Values estimated by a neural network for known or invented materials (not simulated directly):

Formula  Symmetry  Case  Method  Median lifetime of heat-carrying phonons [ps]
VTa2PO10  No. 15  at 300 K  ML-DFT-r2SCAN  6.4
SbNbO4  No. 13  at 300 K  ML-DFT-r2SCAN  2.30
SrHCl  No. 129  at 300 K  ML-DFT-r2SCAN  5.7
HfInSbO6  No. 163  at 300 K  ML-r²SCAN+U  20.6
B2S3  P21/c  at 300 K  ML-r²SCAN+rVV10  10.0
VZnLi2S4  No. 121  at 300 K  ML-DFT-r2SCAN  19.0
MgLaSrO3Cl  No. 129  at 300 K  ML-DFT-r2SCAN  2.97
PdCaTe  No. 194  at 300 K  ML-DFT-r2SCAN  3.62
Ti2Y2O5Se2  No. 139  at 300 K  ML-DFT-r2SCAN  6.6
MoLaN3  No. 26  at 300 K  ML-DFT-r2SCAN  6.6
AuHgY3SeO5  No. 4  at 300 K  ML-DFT-r2SCAN  6.1
Ta2Cu2BaO8  No. 122  at 300 K  ML-DFT-r2SCAN  8.7
Nb3Sb2AsO15  I4/m  at 300 K  ML-DFT-r2SCAN  9.8
CaCd2S3  No. 44  at 300 K  ML-DFT-r2SCAN  21.7
Pt2CdSrO6  No. 65  at 300 K  ML-DFT-r2SCAN  31.7
CoLi4SiO6  No. 5  at 300 K  ML-r²SCAN+U  4.4
Sr7H12Cl2  P-6  at 300 K  ML-DFT-r2SCAN  12.9
huntite-type SmAl3B4O12  -  at 300 K  ML-DFT-r2SCAN  5.8
Zn3Ti2ZrN6  No. 186  at 300 K  ML-DFT-r2SCAN  6.0
SmTlTe2  No. 166  at 300 K  ML-r²SCAN+rVV10  10.6
Fe2BaTe3  No. 26  at 300 K  ML-r²SCAN+rVV10  3.35
CrGeTe3  No. 148  at 300 K  ML-r²SCAN+rVV10  45
NaKTlF6  No. 9  at 300 K  ML-DFT-r2SCAN  4.5
CrTlGeS3  No. 11  at 300 K  ML-DFT-r2SCAN  4.2